Estimates, from a fitted model

For each compound: ML-estimated melting point [K]; ML-estimated linear thermal expansion coefficient [10⁻⁶/K]; ML-estimated Debye characteristic temperature [K]; ML-estimated incompressibility [gigapascals]; ML-estimated thermal conductivity [W/m·K]
AgGe4P3S12: 780 15.2 230 22.9 1.13
Bi2Ga3Se2: 830 12.4 170 41.3 3.81
Ta2Hf: 2600 5.7 190 147 18.7
silicon monoxide: 1100 9.9 520 39.4 15.9
HgYb2: 1100 22.1 140 35.5 19.8
MnN2: 1200 14.0 490 104 15.5
CeZn3: 1200 16.5 260 68 17.7
YIO: 1700 17.7 220 37.8 3.53
Sn2Tb2Se7 (Fd-3m): 1300 12.9 220 61 0.71
Cd2Si: 850 16.2 270 63 7.4
Ho0.8Y0.2Mo0.99O0.006: 1600 8.6 210 98 13.8
Li4H4Ir: 890 26.0 460 43.2 19.6
GeN: 1400 9.3 430 84 51
CsSi2ClO8: 740 28.5 310 26.9 1.84
Bi3Ga6BaP3: 950 10.0 220 59 1.67
Lu2Se3: 2000 9.5 220 55 3.08